Machine-learning estimates, not calculations

With surrogate HSE06 hybrid DFT, we obtain for substitutional phosphorus paired with a hydrogen interstitial in diamond cubic silicon an association energy (energy released on pairing) for P_Si^{+} + H_i^{+} -> (P_Si–H_i)^{2+} of -0.48 eV. With estimated HSE06 hybrid DFT, we obtain for a substitutional calcium impurity at the gallium site paired with a substitutional germanium impurity at the gallium site in hexagonal gallium(III) nitride an association energy (energy released on pairing) for Ca_Ga^{0} + Ge_Ga^{+} -> (Ca_Ga–Ge_Ga)^{+} of 0.25 eV. Calculations on a substitutional chlorine impurity at the carbon site paired with a fluorine interstitial in 3C-silicon carbide with ML-HSE06 hybrid DFT yield an association energy (energy released on pairing) for Cl_C^{3+} + F_i^{-} -> (Cl_C–F_i)^{2+} of 2.05 eV. Calculations on Sr on Ga's site next to interstitial Li in beta-Ga2O3 in C2/m with ML-predicted HSE06 hybrid DFT yield an association energy (energy released on pairing) for Sr_Ga^{0} + Li_i^{+} -> (Sr_Ga–Li_i)^{+} of 0.34 eV. With ML-HSE06 hybrid DFT, we obtain for a substitutional phosphorus impurity at the hafnium site paired with a nitrogen interstitial in monoclinic hafnia an association energy (energy released on pairing) for P_Hf^{+} + N_i^{3-} -> (P_Hf–N_i)^{2-} of 2.54 eV. Calculations on a substitutional cadmium impurity at the zirconium site paired with a substitutional indium impurity at the zirconium site in monoclinic zirconium dioxide with ML-estimated HSE06 hybrid DFT yield an association energy (energy released on pairing) for Cd_Zr^{+} + In_Zr^{0} -> (Cd_Zr–In_Zr)^{+} of 0.75 eV. With surrogate HSE06 hybrid DFT, we obtain for Ca on Al's site next to Ga on N's site in wurtzite AlN in P63mc an association energy (energy released on pairing) for Ca_Al^{-} + Ga_N^{2-} -> (Ca_Al–Ga_N)^{3-} of -1 eV. With ML-predicted HSE06 hybrid DFT, we obtain for a silicon vacancy paired with a hydrogen interstitial in quartz (silicon dioxide) in P3_221 an association energy (energy released on pairing) for Fermi level in the middle of the gap of 3.93 eV.